Ca12H21IO3 in P-1 | ML-r2SCAN+rVV10 | formation energy per atom: -1.0 eV/atom
copper ruthenium oxide CuRuO4 in Cmcm | ML-r2SCAN+rVV10 | formation energy per atom: -0.8 eV/atom
Li2Zr2Ag2Sn2Te3 in Immm | ML-DFT (r2SCAN) | formation energy per atom: -0.6 eV/atom
Fe5Ir3PdRh3 in Immm | ML-DFT (r2SCAN) | formation energy per atom: -0.1 eV/atom
lanthanum hafnium palladium boride La2HfPdB2 in P-6m2 | ML-DFT (r2SCAN) | formation energy per atom: -0.5 eV/atom
Sc3Ga3Ge2O5 in P63/mmc | ML-DFT (r2SCAN) | formation energy per atom: -2.2 eV/atom
Sc-Mg-Ag compound Sc3MgAg2 in Pmc21 | ML-DFT (r2SCAN) | formation energy per atom: -0.2 eV/atom
C30H28V2O4Mo4 in P-1 | ML-r2SCAN+rVV10 | formation energy per atom: -0.2 eV/atom
Rb2Al2O(OH)6 in Aea2 | ML-DFT (r2SCAN) | formation energy per atom: -1.9 eV/atom
BaNi2AsN in Cmcm | ML-DFT (r2SCAN) | formation energy per atom: -0.5 eV/atom
molybdenum oxide Mo3O5 in C2/c | ML-r2SCAN+U | formation energy per atom: -1.9 eV/atom
PAs2Tl4 in Pmn21 | ML-rev-vdW-DF2 | formation energy per atom: 0.0 eV/atom